Reminder to self: ML-estimated band gap of K6Ho21Se34Cl = 1.88 eV.
The ML-estimated melting point of magnesium germanium phosphide is 1300 K at ambient temperature.
The ML-estimated work function of In5Zr6Mg6FePt3, for what it's worth, is 3.52 eV.
For germanium monoxide: ML-estimated bulk modulus ≈ 41.8 GPa
Mg3Co2O6 displays an ML-estimated Debye temperature of 646 kelvin.
Exercise 4. Use the fact that the ML-estimated atomic volume of Ca2ScGaO5 (Ima2, no. 46) is 13.2 Å³.
Does anyone have the ML-estimated lattice thermal conductivity of Pr0.81Nd0.09Fe4Sb12 handy?
It's 1.0 W/(m K).
Right, the ML-estimated enthalpy of formation of Li3BAs2 (P42/mnm, no. 136) is -0.52 eV/atom.